Machine-learning estimates, not calculations

TiIr3 (111)/Ti3Se4 (10-10) by surrogate r2SCAN+rVV10 -> ideal work of separation (W_sep) 2.3 J/m²